README: all listed values are machine-learned estimates of what the stated method would give and should not be cited as calculations or measurements. Some random noise has been added.

In this work, the neutral-state binding energy for Bi on the Ge sublattice paired with the Ti interstitial at nearest-neighbour distance in Ge at the ML-estimated HSE06 level is 0.25 eV.
If ML-estimated HSE06 is used for the nearest-neighbour pair of an empty Si lattice site and the Mg-on-Si substitution in SiGe (F-43m), the resulting binding energy (separated minus paired, all defects neutral) is 2.4 eV.
The short answer is that the ML-estimated HSE06 interstitial-to-cluster binding energy for one Ta atom in an interstitial position trapped by the vacancy-centred C3V cluster in silicon (remark: all defects neutral) is about 4.8 eV.
What does ML-estimated HSE06 give for the attachment energy (one extra neutral interstitial joining a neutral cluster, positive if bound) of the defect in silicon made by adding interstitial Na to a single SeV defect? 2.2 eV.
System: a complex of interstitial F and Sr on the Ge sublattice at nearest-neighbour separation in germanium; functional: ML-estimated HSE06; neutral complex binding energy: 1.6 eV.
ML-estimated HSE06 | Fe on a host lattice site directly beside an extra Li atom between lattice sites in silicon (remark: all defects neutral) | pair binding energy | 1.56 eV
For Al substituting for Ge as a nearest neighbour of a single Se atom replacing Ge in SiGe (remark: all defects neutral), the binding energy expected from ML-estimated HSE06 is about 1.3 eV.
The entry for silicon containing the Y-on-Si substitution and an extra Pd atom between lattice sites as nearest neighbours records the ML-estimated HSE06 association energy (energy released on pairing, with all species neutral) as about 2.2 eV.
Using ML-estimated HSE06, we find that the trap binding energy (last interstitial only, all species neutral, positive if trapped) for the Cr_i defect trapped by a cluster of four Ga substituted next to a vacancy in Si (Fd-3m) is 1.4 eV.
As for a single B atom replacing Si immediately neighbouring Hf at a site normally held by Si in silicon (remark: all defects neutral), the pair binding energy with ML-estimated HSE06 comes out at 0.82 eV.
